A fitted model's guesses for real and hypothetical materials (not first-principles results)

compound, space group, functional, estimated least direct gap slope with log volume [eV]
Mg2Fe3Bi5Se5S5, P-1, ML-DFT (r2SCAN), 0.6